Estimates, from a fitted model

Columns: ML-estimated hardness [GPa]; ML-estimated modulus of compression [GPa]; ML-estimated thermal conductivity [W/(m K)]; ML-estimated average volume per atom [Å^3]; ML-estimated enthalpy of formation [eV/atom]
CuSnS₂ is 2.41, 52, 1.5, 21, -0.46
EuAlSi2 is 4.45, 62, 8, 21, -0.51
Lu₁₁Mn₃C₁₈ is 11.6, 140, 7.7, 12.9, -0.44
B₁.₁Rh₀.₉₇Ir₀.₀₃ is 15.6, 270, 31, 9.9, -0.41
Gd₂.₉₈₅Pr₀.₀₁₅Sc₁.₉₉₄Cr₀.₀₀₆Ga₃O₁₂ is 11.7, 160, 3.7, 12.7, -3.3
MgMoO₃ is 9.9, 170, 8, 10.6, -2.4
ZrBr₄ is 0.73, 11, 0.9, 33, -1.6
HfZrMnVCrC₅ is 20.1, 240, 10, 10.5, -0.53
WPt₇.₇₅Ni₀.₂₅ is 2.54, 280, 19, 14.9, -0.12
Rb₂Ga₆Ge₃Te₁₄ [#164] is 2.04, 21, 0.8, 33, -0.47
NbGe is 7.5, 170, 16, 16.6, -0.48
Ti₂Re₀.₄Sn₀.₆C [#194] is 4.51, 170, 23, 14.0, -0.75
Rh₅Ga₃Ge₂ is 6.5, 190, 14, 14.0, -0.66
SBr₄O is 0.68, 7.6, 1.0, 30, -0.36
ZrTi2Fe2Ni2As4 is 7.2, 150, 2.9, 14.5, -0.72
SrCu₆ is 3.21, 80, 80, 15.7, -0.04
Fe3.3Au0.7 is 3.39, 140, 34, 13.2, 0.08
Al2O2.9S0.1 [R-3c] is 18.2, 230, 16, 8.9, -3.4
MnGaN₂ is 9.4, 160, 22, 11.3, -0.51
CeSb₁₂ is 1.38, 45, 4.6, 30, -0.22
LuN₀.₈P₀.₂ [#225] is 15.3, 160, 5.5, 15.1, -1.9
Er₂Ir₄Dy₂B is 6.2, 150, 12, 18.6, -0.9
Nd0.3Eu0.7N0.99 [Fm-3m] is 8.6, 140, 4.4, 16.3, -1.5
Nb₀.₉₉Rh₀.₀₁ is 0.99, 170, 43, 18.1, -0.04
Y₂PIr is 6.0, 110, 5.7, 21, -1.2
Cr₂MnPrB₂ is 10.1, 130, 6.5, 13.0, -0.32
B₁₂Te is 29.3, 150, 33, 8.9, -0.13
Ta₀.₉₈Be₀.₀₂ is 1.34, 200, 50, 17.9, -0.02
Ta₀.₉₆Re₀.₀₄ is 2.31, 210, 35, 17.9, -0.04
TiB6 is 28.8, 190, 43, 8.5, -0.25
Nb₂Ni₃C is 10.0, 240, 11, 12.1, -0.38
LiSe₂ is 1.78, 33, 1.7, 21, -0.66